Neural-network predictions for possibly hypothetical materials (not simulated directly):

At the ML-r²SCAN level, B4Hf3ScZr2 (I4/mmm) (remark: probably metallic, and in good metals electrons carry most of the heat) shows a glass limit of κ_lat of 1.10 W/(m K).